crystal	space group	case	functional	remark	result
monoclinic C8H12ClNO2	Cc	(110) slab	ML-DFT (r2SCAN)	-	γ_surf 0.08 J/m2
monoclinic Nd8Dy4O21	C2	-	ML-DD-r²SCANH with spin-orbit coupling	4f levels left out	estimated electronic band gap 6.01 eV